Surrogate-model predictions for possibly hypothetical materials:

[ML-r2SCAN+rVV10] tetragonal GeO2(100) covered by orthorhombic Si2N2O(010), fit 2: interfacial dipole shift = 0.15 eV